Estimates, from a fitted model

ML-estimated energy of formation [eV/atom]
SiMo | -0.42
intermetallic TlBi | -0.06
lithium carbide LiC3 | 0.05
TeAs2 | -0.06
MgGa3LiAsSb3 | -0.35
praseodymium dititanate | -3.62
intermetallic LiPt3 | -0.36
intermetallic Ba3Bi2 | -1.07
intermetallic TiSnRh2 | -0.78
intermetallic CsBi3 | -0.31
intermetallic ZrZn12 | -0.18
thallium(I) triiodide | -0.34
Ga6Zn4P4O23 | -2.32
intermetallic Sr2Sn3 | -0.61
TlLiTe | -0.64
Y2Tc2O7 | -2.77